Surrogate-model predictions

Within ML-HSE06, the nearest-neighbour configuration of As substituting for Si and interstitial Ni in 4H-SiC is found to have a binding energy (positive if they attract) (between neutral defects) of 0.82 eV. The interstitial Cr atom carrying total charge +1 in zinc-blende CdTe was studied in ML-estimated r2SCAN, where its migration barrier equals 0.57 eV. Within ML-predicted HSE06, the nearest-neighbour configuration of a vacancy left by a missing Al atom and As at a site normally held by N in 2H-AlN is found to have a binding energy (positive if they attract) (As_N(+1) + v_Al(0) → As_N–v_Al(+1)) of 5.39 eV. Within ML-HSE06, Cl on N's site next to S on N's site in bulk hexagonal BN (remark: shallow levels aren't counted) is found to have a location of ε(+2/+1) above the valence band edge of 2.66 eV. Within ML-predicted HSE06, a single vacancy complexed with vanadium at a substitutional site in cubic diamond (carbon) is found to have an association energy (positive if bound) for (vanadium<sub>C</sub>-V<sub>C</sub>)<sup>-</sup> from vanadium<sub>C</sub><sup>0</sup> + V<sub>C</sub><sup>-</sup> of 8.31 eV. Y in place of one Mo atom beside W on the Mo site in bulk 2H-MoS2 was studied in ML-predicted HSE06 (remark: shallow levels aren't counted), where its -1/-2 level, VBM-referenced equals 0.66 eV. Interstitial Fe in charge state 0 in SnO (tetragonal) was studied in surrogate r2SCAN, where its long-range migration barrier equals 0.65 eV. La on Hf's site next to interstitial O in baddeleyite-type HfO2 was studied in ML-predicted HSE06, where its neutral binding energy equals 1.09 eV.